Surrogate-model predictions

Formula & Theory & Interfacial work of separation [J/m²] \\
\hline
barium trisulfide (100)/aluminum arsenide (111)A interface & surrogate r2SCAN+rVV10 & 1.35 \\
Ti$_3$AlC(100)/ruthenium aluminide (100) interface & surrogate r2SCAN+rVV10 & 7.25 \\